The numbers that follow are not calculations or measurements: all are machine-learned estimates of what the specified method would give. Some random noise has been added.

The estimated r2SCAN prediction for the interfacial segregation energy (energy at the preferred interface site, taking the semiconductor interior as zero) of Ga substituting for Si at the boundary between SiGe(110) and a film of Lu (remark: an idealized interface) is -1.2 eV.
Evaluating the interface segregation energy for an extra Mn atom between lattice sites at the plane of contact between Sc3RuC4 and Si(110) (remark: an idealized interface) with estimated r2SCAN gives -1.57 eV.
We consider substitutional C at an interface site in the amorphous Ga2O3/Si3Ge(001) stack (remark: an idealized interface; a learned potential made the glass), for which the estimated r2SCAN interfacial dopant segregation energy is -0.72 eV.
For the segregation energy (negative when the best interface site is more stable than a site inside the semiconductor) of the amorphous Ga0.9Al0.1O1.5/Si(001) heterointerface hosting an extra Ta atom between lattice sites (remark: an idealized interface; a learned potential made the glass), estimated r2SCAN yields -3.7 eV.
Next is Zn at a site normally held by Si at the interface between amorphous Tb2O3 and Si(001) (remark: an idealized interface; a learned potential made the glass), where estimated r2SCAN puts the solute segregation energy (energy with the dopant at its preferred interface site less that with it in the semiconductor) at -0.9 eV.
Using estimated r2SCAN, we find that the bulk-to-interface segregation energy for a substitutional Ga atom at the interface of Ge(110) with an overlayer of NbGe2 (CrSi2 type) (remark: an idealized interface) is -0.3 eV.
Checked the estimated r2SCAN segregation energy per atom (most stable interface position minus a position inside the semiconductor) for Sc at an interstitial site at the interface of Si(111) with an overlayer of La (fcc) (remark: an idealized interface) and got -2.0 eV.
Note on the Ta2B/Si(110) interface with Sn on the Si sublattice (remark: an idealized interface): energy of segregation (dopant at the optimal interface site minus dopant in the semiconductor) with estimated r2SCAN is -0.7 eV.
With exchange and correlation described by estimated r2SCAN, the best-site segregation energy (interface minus semiconductor interior) for the Cu/Si(001) interface with one Na atom in an interstitial position (remark: an idealized interface) is -1.61 eV.
In estimated r2SCAN, the bulk-to-interface transfer energy (dopant energy at the best interface site minus that in the semiconductor) associated with a single Pt interstitial placed at the MoAl5-on-Si(111) interface (remark: an idealized interface) is -2.6 eV.
With the estimated r2SCAN functional, the interfacial dopant segregation energy for Sb substituting for Si at the interface between NiAl and Si(110) (remark: an idealized interface) works out to about -1.28 eV.
